Estimates for ideal, clean interfaces

## Pnma PdSi(011) on I4/mmm Pt2Si(101)
surrogate r2SCAN+rVV10 results
W_sep: 2.47 J m⁻²

## film of AlNbO4(001) (C2/m) on MoS2(0001) (R3m)
surrogate r2SCAN+rVV10 results
W_sep: 0.37 J m⁻²

## Pt3Sn(111) on top of rutile-structured MgF2(100)
surrogate r2SCAN+rVV10 results
remark: this method failed a lab check: a work of adhesion's change between two substrates
W_sep: 0.41 J m⁻²

## film of Fe(110) (Im-3m) on KTbS2(10-14) (R-3m)
surrogate r2SCAN+rVV10 results
remark: this method failed a lab check: work of separation
W_sep: 1.59 J m⁻²